{"compound": "GaNb2Pt9", "space_group": "P4/mmm, no. 123", "system": "Ga/Pt site exchange, charge: 0", "method": "ML-r²SCAN", "antisite pair formation energy (nearby sites) [eV]": 0.81}
{"compound": "ordered In1.5Al0.5O3", "space_group": "R-3, no. 148", "system": "In-site Te (Te_In), in the growth that favours it most", "method": "ML-r2SCAN with HSE06 band edges", "remark": "further charges may be stable", "defect formation energy with EF halfway between the VBM and CBM [eV]": -0.36}
{"compound": "B2N4Ti9", "space_group": "P-3c1, no. 165", "system": "neutral N vacancy (V_N), N-rich", "method": "ML-r²SCAN", "defect formation energy [eV]": 4.25}
{"compound": "a-Hf48C41N11 (at.%, density 1.580 g/cm³)", "method": "ML-r2SCAN+rVV10", "remark": "a learned potential made the glass", "modulus of elasticity in tension [GPa]": 127}
{"compound": "BrCa2HN2Zn2", "space_group": "R-3m, no. 166", "method": "ML-r²SCAN", "bulk modulus B0 [GPa]": 67}
{"compound": "a-Sb29B5Se61S5 (at.%)", "method": "ML-r2SCAN with HSE06's shift", "remark": "a learned potential made the glass; this method failed a lab check", "estimated E_Tauc [eV]": 1.34}
{"compound": "AlCa4In3O20Ta4", "space_group": "P1, no. 1", "method": "ML-r²SCAN", "average LTC at 300 K excluding isotope scattering, from r2SCAN Boltzmann transport calculations [W/m-K]": 2.48}
{"compound": "As24O41V2", "space_group": "P222, no. 16", "method": "ML-r²SCAN", "bulk modulus B0 [GPa]": 27.2}